Estimated by a model fitted to DFT

1. Cmcm ScGe(001) on Cmcm TiSi2(010): ML-estimated r2SCAN+rVV10 W$_{sep}$ 2.37 J m⁻²
2. MnPt(001) [P4/mmm]/AgScSe$_2$(10$\bar{1}$0) [P$\bar{3}$m1]: ML-estimated r2SCAN+rVV10 (remark: this method failed a lab check: work of separation) W$_{sep}$ 1.98 J m⁻²
3. Cu(111) [Fm$\bar{3}$m]/Fe$_2$O$_3$(0001) [R$\bar{3}$c]: ML-estimated r2SCAN+rVV10 (remark: this method failed a lab check: work of separation) W$_{sep}$ 1.7 J m⁻²
4. Fm-3m Au(110) on Fdd2 Y3Ge5(010): ML-estimated r2SCAN+rVV10 W$_{sep}$ 2.44 J m⁻²